Estimates for ideal, clean interfaces

Q: What does surrogate r2SCAN+rVV10 give for Fm-3m NiSi2(111) on I4/mcm Hf2Si(001)?
A: The work of separation is 3.76 J/m².

Task: estimate the surrogate r2SCAN+rVV10 result for tantalum diboride (10-11) (P6/mmm)/LaMg3 (110) (Fm-3m).
Answer: work of separation 2.57 J/m²

Q: What does surrogate r2SCAN+rVV10 give for silver (100) (Fm-3m)/Gd2BiO2 (103) (I4/mmm)?
A: The work of separation is 1.19 J/m².

Task: estimate the surrogate r2SCAN+rVV10 result for niobium (110) (Im-3m)/dimolybdenum boride (101) (I4/mcm).
Answer: work of separation 5.14 J/m²